Estimated by a model fitted to DFT

| formula | theory | remark | interface separation energy [J m⁻²] |
|---|---|---|---|
| cubic LaCd(110)/tetragonal Ba2PbO4(110) interface | ML-estimated r2SCAN+rVV10 | this method failed a lab check: work of separation | 3.36 |
| Fm-3m Co2FeAl(111) on P-3m1 SnS2(0001) | ML-estimated r2SCAN+rVV10 | this method failed a lab check: work of separation | 2.6 |
| rhombohedral KLaO2(0001)/orthorhombic GeS(100) interface | ML-estimated r2SCAN+rVV10 | - | 0.19 |
| high-temperature BaGeO3(001)/high-temperature BaSiO3(001) interface | ML-estimated r2SCAN+rVV10 | - | 1.21 |
| tetragonal VNi3(112)/rhombohedral La4Ti3O12(0001) interface | ML-estimated r2SCAN+rVV10 | this method failed a lab check: work of separation | 1.64 |
| P-3m1 HfTe2(0001) on Pnnm CrB4(001) | ML-estimated r2SCAN+rVV10 | - | 0.95 |
| cubic Rb2SnCl6(110)/cubic Rb2PtCl6(110) interface | ML-estimated r2SCAN+rVV10 | - | 0.37 |
| Fm-3m Co(111) on C2/m Nb6C5(11-1) | ML-estimated r2SCAN+rVV10 | - | 3.51 |
| hexagonal close-packed Lu(10-10)/Co2Si-type Ni2Ge(001) interface | ML-estimated r2SCAN+rVV10 | - | 4.25 |
| Pm-3m YPt3(110) on Fm-3m Au(110) | ML-estimated r2SCAN+rVV10 | - | 3.64 |
| hexagonal WC(10-10)/orthorhombic HfSi(001) interface | ML-estimated r2SCAN+rVV10 | - | 3.25 |
| rhombohedral Ba3As2O8(01-12)/tetragonal CuInSe2(110) interface | ML-estimated r2SCAN+rVV10 | - | 0.83 |
| cubic PtAl(100)/cubic LiCl(100) interface | ML-estimated r2SCAN+rVV10 | this method failed a lab check: work of separation | 0.56 |
| delafossite PtCoO2(11-20)/tetragonal YPO4(110) interface | ML-estimated r2SCAN+rVV10 | this method failed a lab check: work of separation | 1.02 |
| Pm-3m Sr3SnO(100) on Fm-3m YSe(100) | ML-estimated r2SCAN+rVV10 | - | 0.88 |
| hexagonal Re(0001)/orthorhombic ScAlO3(100) interface | ML-estimated r2SCAN+rVV10 | this method failed a lab check: work of separation | 1.73 |
| A15 Nb3Au(110)/monoclinic Pd7Se2(10-1) interface | ML-estimated r2SCAN+rVV10 | - | 4.47 |
| bct In(001)/hexagonal GaN(0001)A interface | ML-estimated r2SCAN+rVV10 | this method failed a lab check: work of separation | 2.15 |
| tetragonal TaO2(100)/MAX-phase V2GaC(0001) interface | ML-estimated r2SCAN+rVV10 | - | 3.49 |
| cubic ZrB12(100)/CsCl-type ErMg(110) interface | ML-estimated r2SCAN+rVV10 | - | 3.62 |
| rhombohedral Ga2O3(0001)/trigonal BaMg2P2(0001) interface | ML-estimated r2SCAN+rVV10 | - | 1.76 |
| monoclinic TaSb2(001)/rhombohedral Ni3Se2(01-12) interface | ML-estimated r2SCAN+rVV10 | - | 2.27 |
| face-centered cubic Ag(111)/α-GaGeTe(0001) interface | ML-estimated r2SCAN+rVV10 | this method failed a lab check: work of separation | 0.61 |
| rhombohedral IrF3(01-12)/orthorhombic FeP2(010) interface | ML-estimated r2SCAN+rVV10 | - | 2.45 |
| P-62m TaN(11-20) on I4/mcm SrS2(112) | ML-estimated r2SCAN+rVV10 | this method failed a lab check: work of separation | 0.95 |
| trigonal MgBr2(0001)/rhombohedral Sr2NI(10-14) interface | ML-estimated r2SCAN+rVV10 | - | 0.25 |
| hexagonal NiSb(0001)/cubic SrTl(111) interface | ML-estimated r2SCAN+rVV10 | - | 2.16 |
| cubic SrMg(100)/cubic SrCl2(111) interface | ML-estimated r2SCAN+rVV10 | this method failed a lab check: work of separation | 0.32 |
| SnSe(100) (Pnma)/tetragonal CdZnTe2(112) [zincblende (110)] interface | ML-estimated r2SCAN+rVV10 | - | 0.27 |
| perovskite Ti3AlN(100)/body-centered cubic Mo(100) interface | ML-estimated r2SCAN+rVV10 | - | 3.95 |
| tetragonal RbAgO(110)/tetragonal PrOCl(001) interface | ML-estimated r2SCAN+rVV10 | - | 0.29 |
| F-43m TiNiSn(110) on P3221 SiO2(10-11) | ML-estimated r2SCAN+rVV10 | - | 2.38 |